# Output of a DFT surrogate for materials that may not exist (not first-principles results)

AgZnInTe₃ (silver zinc indium telluride) (#8), Gd atom occupying a Zn lattice site, at the chemical potential limit most favorable to the defect; ML-r2SCAN+rVV10 with HSE06 band edges (remark: further charges may be stable); defect formation energy E^f for a mid-gap Fermi level 1.52 eV
WSeO (#187), Nb atom occupying a W lattice site, at the chemical potential limit most favorable to the defect; ML-r2SCAN+rVV10 with HSE06 band edges (remark: further charges may be stable); defect formation energy E^f for a mid-gap Fermi level -0.21 eV
AlP (aluminum phosphide) (#216), Mg atom occupying an Al lattice site; an ML model of the study of a defect (r2SCAN, against HSE06's band edges, with one trapped carrier's self-interaction removed) (remark: further charges may be stable); defect formation energy at mid-gap under the most favorable growth conditions 0.83 eV
BaV₈O₂₁ (barium vanadium oxide) (#2), Te atom occupying a vanadium lattice site; an ML model of the study of a defect (r2SCAN, against HSE06's band edges) (remark: further charges may be stable); defect formation energy at mid-gap under the most favorable growth conditions 0.35 eV